A machine-learned model estimated all of the following values to approximate the stated functional; they are not calculations or measurements. Some random noise has been added.

The value we adopt for the ML-HSE06 pair dissociation energy (energy needed to split the neutral pair into isolated neutral defects) of Ta at an interstitial site with Mg at a site normally held by Ge as its nearest neighbour in germanium is about 2.20 eV.
With exchange and correlation described by ML-r2SCAN+rVV10, the relaxed work of adhesion for the Pt(001)/Hf-ended orthorhombic perovskite-type SrHfO3(010) stack with H at 10.5 atoms per nm² between the layers (remark: this method failed a lab check: a work of adhesion's change between two substrates) is 0.98 J/m2.
For reference, the ML-r2SCAN+rVV10 relaxed work of adhesion for the Fe(110)-on-fluorite-type SrF2(111) interface carrying P at an areal density of 5.8 nm^-2 (remark: this method failed a lab check: a work of adhesion's change between two substrates) is 0.3 J/m2.
ML-r2SCAN+rVV10 puts the work of separation (relaxed, with the impurity staying on whichever surface gives the lower energy) for the interface between Ca(111) and N-ended Ta2N(11-21) (ε-Fe2N structure) containing 2.0e14 atoms/cm² of C (remark: this method has passed no lab check, and failed one on pairs that react) at 1.65 J/m2.
The short answer is that the ML-r2SCAN dopant segregation energy (best interface site relative to the semiconductor interior, negative if the interface is preferred) for S substituting for Si at the Si(001) face beneath a layer of Pt3In (remark: an idealized interface) is -2.0 eV.
The ML-HSE06 data give the binding energy (cost of moving the two defects far apart, all species neutral) for the first-neighbour pair formed by the Hf_i defect and a single Cu atom replacing Ge in SiGe, ordered as zinc blende (the real alloy is random) as 2.7 eV.
Modelling SiGe (F-43m) with Pt substituting for Si sitting right next to substitutional S on the Si site with ML-HSE06, one finds that the pair binding strength (energy by which the neutral pair lies below its separate neutral constituents) is about 1.5 eV.
Density functional theory with ML-r2SCAN+rVV10 puts the relaxed work of adhesion for Re(0001) deposited over 12.4 atoms/nm² of C on TaN-ended ε-TaN-type TaN(11-21) (remark: this method has passed no lab check, and failed one on pairs that react) at about 3.6 J/m².
Modelling the Ta-on-Si substitution and Cd at a site normally held by Si on neighbouring sites in SiGe, ordered as zinc blende (the real alloy is random) with ML-HSE06, one finds that the defect-pair binding energy (all species neutral, positive for attraction) is about 1.2 eV.
